Estimated by a model fitted to DFT

monoclinic hafnia, (H(i)–Ag(Hf)) defect complex
functional: surrogate HSE06
remark: shallow levels aren't counted
(0/-) defect level above the top of the valence band: 1.45 eV

IGZO (#10), interstitial Ar (Ar(i)) diffusion, ordered crystalline, neutral charge state
functional: ML-HSE06
migration barrier: 1.05 eV